Surrogate-model predictions

The nearest-neighbour pair of one Ti atom in place of a host Si atom and the Bi-on-C substitution in 4H-SiC was studied in ML-estimated HSE06, where its fixed-charge binding energy (q = 0) equals 1.1 eV.
Within ML-estimated HSE06, the P_Si-S_O pair in alpha-quartz SiO2 is found to have a complex binding energy, P_Si(+1) + S_O(+1) → P_Si–S_O(+2) of -1.28 eV.